# Predictions of a model fitted to DFT for possibly hypothetical materials

## Zn2ZrO4 (P4322)
ML-r2SCAN meta-GGA results
C44: 77.3 GPa

## ZnFe4Pd2RhAu2 (R-3m)
ML-r2SCAN meta-GGA results
formation energy per atom including spin-orbit coupling: -0.11 eV/atom

## NaTl5I3Br3 (P-3)
ML-r2SCAN and r2SCAN+rVV10 results
wavenumber of the highest-lying longitudinal polar phonon: 159 cm^-1

## orthorhombic Ga5Cu6Y3 (Immm)
ML-r2SCAN meta-GGA results
reflectivity for light of wavelength 550 nm: 53.1 %

## monoclinic Mn6Sc2MgGe2S11 (P21)
ML-r2SCAN meta-GGA results
E_coh: 4.36 eV/atom

## orthorhombic cesium calcium bromide (Cmcm)
ML-r2SCAN+rVV10 shifted to the HSE06 gap results
ideal PCE at 0.5 μm absorber thickness (direct transitions only): 0.0 %

## Ge0.9375Sn0.0625/MgS0.8125Se0.1875, strained to Ge (110)
ML-HSE06+SOC results
predicted energy gap of MgS0.8125Se0.1875: 4.16 eV

## hexagonal Tl3SbS4 (P63)
ML-r2SCAN+rVV10 results
E_coh: 3.17 eV/atom

## monoclinic W4Ta2C5 (C2/m)
ML-r2SCAN meta-GGA results
crystal density: 15.4 g cm⁻³

## BaCu2SnSe4 (I222)
ML-r2SCAN+rVV10 shifted to the HSE06 gap results
birefringence Δn at 589 nm: 0.37

## tetragonal Au5VP (P4/mmm)
ML-r2SCAN meta-GGA results
ρλ: 23.3 ×10⁻¹⁶ Ω m²

## CaAl2As2O7 (R32)
ML-r2SCAN meta-GGA results
modulus of elasticity: 81 GPa

## CoPt4Cu5 (P-1)
ML-r2SCAN meta-GGA results
shear sound velocity: 2.15 km s⁻¹

## tetragonal Al2CdSiAs4 (I-4), copper interstitial
ML-r2SCAN+rVV10, against HSE06's band edges results
distance of the deepest charge transition level from the closer band edge: 0.363 eV

## tetragonal Ga3VSi3GeS16 (I41/amd)
ML-r2SCAN meta-GGA results
energy gain of the FM state over the most stable alternative spin configuration: -3 meV per magnetic atom

## orthorhombic GaCa4AsN2 (Amm2)
ML-r2SCAN meta-GGA results
ρλ: 60.3 ×10⁻¹⁶ Ω m²